Estimates for ideal, clean interfaces

Q: What does ML-predicted r2SCAN+rVV10 give for Co2MnAl(100) [Fm-3m] deposited on LaZn5(0001) [P6/mmm]?
A: The work of separation W_sep is 3.4 J/m^2.

Task: estimate the ML-predicted r2SCAN+rVV10 result for NaI(100) [Fm-3m] deposited on GaSb(110) [F-43m].
Answer: work of separation W_sep 0.18 J/m^2

Task: estimate the ML-predicted r2SCAN+rVV10 result for Ni(001) on top of Ti2N(101) (anti-rutile structure) (remark: this method has passed no lab check, and failed one on pairs that react).
Answer: work of separation W_sep 3.93 J/m^2

Q: What does ML-predicted r2SCAN+rVV10 give for Pnma NiGe(001) on Cmcm VB(111)?
A: The work of separation W_sep is 3.28 J/m^2.